Machine-learning estimates (not calculations):

## V7Si4O16 in P2_1/c, monoclinic, neutral O vacancy (Vac_O)
ML-r²SCAN results
net moment change per monovacancy (ΔM_vac): 0.004 Bohr magnetons